compound, space group, case, functional, remark, result
TaW2(170) slab, Cmcm, -, ML-RPBE, -, surface energy 3.17 J/m²
C2HoTc, Pnma, -, "ML-r2SCAN, quasi-harmonic to first order", -, mean linear thermal expansion at 300 K by r2SCAN 6.4 10⁻⁶/K
InN5Zr3, Pbam, -, ML-DFT (r2SCAN), -, shear modulus 90 GPa
Pt2ReTa4, I4/mmm, -, ML-DFT (r2SCAN), -, plasma frequency 4.57 eV
Ni3SmRhO6, R-3c, "Ni migration by the interstitial mechanism, charge: 2, path: the easiest", ML-r2SCAN on a learned potential's paths, -, migration barrier 0.77 eV
KTaO3/SrZrxGe1−xO3 (x = 0.75) heterojunction grown on PbHf0.25Sn0.75O3(001), -, -, an ML model of a dielectric-dependent hybrid + SOC, this method failed a lab check, hole barrier from the first layer into the second 0.38 eV
AgKNO4Rb, Pca21, -, ML-GW (G₀W₀@r2SCAN), -, estimated band gap 3.26 eV
non-crystalline Si0.52Sr0.48OxNy (N/(N+O) = 0.36), -, -, ML-r2SCAN with HSE06's shift, a learned potential made the glass; this method failed a lab check, estimated Tauc gap 4.33 eV
non-crystalline In0.9Si0.08Mg0.02O1.53, -, -, ML-r2SCAN+rVV10, a learned potential made the glass, density 6.51 g/cm³
C2H7B7P2BrCl(011) slab, P21/c, -, ML-DFT (r2SCAN), -, ionization energy 6.68 eV
BaCu2GeSe4, I222, interstitial H, ML-r2SCAN+rVV10 with HSE06 band edges, further charges may be stable, transition level above valence band (+1/0) 0.21 eV
Ge19Pt8Y3(111) slab, Ia-3, -, ML-DFT (r2SCAN), -, work function 4.37 eV